Estimated by a model fitted to DFT

Compound & Theory & Remark & Work of separation [J/m^2] \\
\hline
Fm-3m PaN(100) on P-3m1 HfTe2(0001) & surrogate r2SCAN+rVV10 & - & 1.44 \\
rhombohedral KSmS$_2$(10$\bar{1}$4)/stannite Cu$_2$CdGeTe$_4$(110) junction & surrogate r2SCAN+rVV10 & - & 0.49 \\
orthorhombic RuB$_2$(100)/emplectite BiCuS$_2$(001) junction & surrogate r2SCAN+rVV10 & this method failed a lab check: work of separation & 1.63 \\
P21/c SrNb2O6(011) on R-3m Sb2Te3(0001) & surrogate r2SCAN+rVV10 & - & 0.3 \\
CrB-type TaB(010)/hexagonal Tm(10$\bar{1}$0) junction & surrogate r2SCAN+rVV10 & - & 3.93 \\
hexagonal Ti$_2$GaC(0001)/cubic YPd$_3$(111) junction & surrogate r2SCAN+rVV10 & - & 3.76 \\
tetragonal YSi$_2$(101)/cubic Ba$_3$SnO(100) junction & surrogate r2SCAN+rVV10 & - & 1.39 \\
fcc Cu(100)/orthorhombic Ni$_3$B(001) junction & surrogate r2SCAN+rVV10 & - & 3.99 \\
hexagonal WSe$_2$(0001)/orthorhombic LaFeO$_3$(110) junction & surrogate r2SCAN+rVV10 & - & 0.4 \\
L10 NbIr(101)/tetragonal Ba$_2$SnO$_4$(001) junction & surrogate r2SCAN+rVV10 & this method failed a lab check: work of separation & 1.37 \\
Pmc21 ScAlN2(110) [wurtzite (10-10)] on R-3m RbLaS2(10-11) & surrogate r2SCAN+rVV10 & - & 0.98 \\
hexagonal Zr$_3$Al$_3$C$_5$(0001)/monoclinic LuTaO$_4$(010) junction & surrogate r2SCAN+rVV10 & this method failed a lab check: work of separation & 1.66 \\